{"compound": "monoclinic PdGeO4", "space_group": "C2/m", "system": "Mn_Ge", "method": "ML-DFT-HSE06", "remark": "further charges may be stable", "(+1/0) level relative to the valence band maximum [eV]": 0.18}
{"compound": "trigonal GaBaSiH", "space_group": "P3m1", "system": "Va_H", "method": "ML-DD-RSH-CAM", "remark": "further charges may be stable", "(+1/0) level relative to the valence band maximum [eV]": 0.61}
{"compound": "CuThNTe", "space_group": "P4/nmm", "system": "O on N's site", "method": "ML-DFT-HSE06", "remark": "further charges may be stable", "(+1/0) level relative to the valence band maximum [eV]": 1.63}
{"compound": "orthorhombic Sc3BO6", "space_group": "Cmc21", "system": "Va_O", "method": "ML-r2SCAN with HSE06 band edges", "remark": "further charges may be stable", "(+1/0) level relative to the valence band maximum [eV]": 4.41}
{"compound": "γ-Li3PS4", "system": "Va_S", "method": "ML-r2SCAN with HSE06 band edges", "remark": "further charges may be stable", "(+1/0) level relative to the valence band maximum [eV]": 0.95}
{"compound": "hexagonal WS2", "space_group": "P63/mmc", "system": "W_S", "method": "ML-r2SCAN+rVV10 with HSE06 band edges", "remark": "further charges may be stable", "(+1/0) level relative to the valence band maximum [eV]": 0.73}
{"compound": "LuVO4", "space_group": "I41/amd", "system": "F on O's site", "method": "ML-DFT-HSE06", "remark": "further charges may be stable", "(+1/0) level relative to the valence band maximum [eV]": 3.14}
{"compound": "BP", "space_group": "F-43m", "system": "Si on B's site", "method": "ML-DFT-HSE06", "remark": "further charges may be stable", "(+1/0) level relative to the valence band maximum [eV]": 1.89}
{"compound": "monoclinic Li6O4", "space_group": "P2/m", "system": "Mn_Li", "method": "ML-DFT-HSE06", "remark": "further charges may be stable", "(+1/0) level relative to the valence band maximum [eV]": 3.67}
{"compound": "monoclinic Mo4Y2O15", "space_group": "P21/c", "system": "Cl_O", "method": "ML-DFT-HSE06", "remark": "further charges may be stable", "(+1/0) level relative to the valence band maximum [eV]": 3.66}
{"compound": "cubic BaSe", "space_group": "Fm-3m", "system": "Br_Se", "method": "ML-r2SCAN+rVV10 with HSE06 band edges", "remark": "further charges may be stable", "(+1/0) level relative to the valence band maximum [eV]": 2.76}
{"compound": "cubic In4As3P", "space_group": "P-43m", "system": "H_i", "method": "ML-DD-RSH-CAM", "remark": "further charges may be stable", "(+1/0) level relative to the valence band maximum [eV]": 0.71}
{"compound": "cubic Zn4TeSe3", "space_group": "P-43m", "system": "Te_Zn", "method": "ML-DD-RSH-CAM", "remark": "further charges may be stable", "(+1/0) level relative to the valence band maximum [eV]": 0.98}
{"compound": "Ca2AlO2N", "space_group": "Cmc21", "system": "O on N's site", "method": "ML-DD-RSH-CAM", "remark": "further charges may be stable", "(+1/0) level relative to the valence band maximum [eV]": 4.96}
{"compound": "monoclinic YTmO3", "space_group": "C2", "system": "Y_Tm", "method": "ML-DFT-HSE06", "remark": "further charges may be stable; 4f levels left out", "(+1/0) level relative to the valence band maximum [eV]": 0.52}
{"compound": "monoclinic Cd3Te2Se", "space_group": "Cc", "system": "Y_Cd", "method": "ML-r2SCAN+rVV10 with HSE06 band edges", "remark": "further charges may be stable", "(+1/0) level relative to the valence band maximum [eV]": 1.46}